{"compound": "Nb3Te4Se2", "space_group": "P3m1", "system": "(11-20) surface", "method": "ML-r2SCAN+rVV10", "E_vac − EF [eV]": 4.9}
{"compound": "AgPt2Zn", "space_group": "Fm-3m", "system": "(111) surface", "method": "ML-r²SCAN", "E_vac − EF [eV]": 4.8}
{"compound": "Y4AlSeS2", "space_group": "P2/m", "system": "(10-2) surface", "method": "ML-r²SCAN", "E_vac − EF [eV]": 3.0}
{"compound": "ThZn3", "space_group": "P63/mmc", "system": "(0001) surface", "method": "ML-PBEsol", "E_vac − EF [eV]": 3.8}